Surrogate-model predictions

With ML-estimated HSE06, we obtain for a missing S atom neighboring a Li interstitial defect in molybdenite (MoS2) in P63/mmc, hexagonal (remark: shallow levels aren't counted) a (+/0) level relative to the valence band maximum of 0.31 eV.

With ML-HSE06, we obtain for substitutional Fe on the Al site neighboring a Ni interstitial defect in corundum (Al2O3) a binding energy Eb (Fe(Al)^+ + Ni(i)^2+ ⇌ (Fe(Al)-Ni(i))^3+, energy released on pairing) of -0.09 eV.

With surrogate r2SCAN, we obtain for Fe migration by the vacancy mechanism in Si in Fd-3m (diamond-cubic, on Si's site, paired with a vacancy of Si, charge 0) a migration barrier of 1.38 eV.

With ML-predicted HSE06, we obtain for substitutional Ga on the Si site neighboring substitutional Zn on the C site in 4H-SiC in P63mc, hexagonal a binding energy Eb (neutral pair from neutral constituents, energy released on pairing) of 1.59 eV.

Calculations on substitutional Lu on the Ge site neighboring substitutional Y on the Ge site in rutile GeO2 with estimated HSE06 yield a binding energy Eb (Lu(Ge)^0 + Y(Ge)^+ ⇌ (Lu(Ge)-Y(Ge))^+, energy released on pairing) of 0.85 eV.

With ML-estimated HSE06, we obtain for substitutional C on the As site neighboring substitutional Nb on the In site in CuAu-I ordered In0.5Ga0.5As (an ordered alloy) (remark: shallow levels aren't counted) a (+/−) level relative to the valence band maximum of 0.59 eV.

With estimated r2SCAN, we obtain for N migration by the vacancy mechanism in AlAs in F-43m (zinc-blende, on As's site, paired with a vacancy of As, charge +1) a migration barrier of 2.68 eV.

With surrogate HSE06, we obtain for substitutional Ti on the Al site neighboring substitutional W on the Al site in wurtzite AlN in P63mc, hexagonal (remark: shallow levels aren't counted) a (2+/+) level relative to the valence band maximum of 2.81 eV.